Estimates from a network trained on simulations for real and hypothetical materials (not first-principles results).

When Ta2ZnSN2O5 [Pc] is calculated with ML-r2SCAN, the α_e is 19.2 Å³ per formula unit.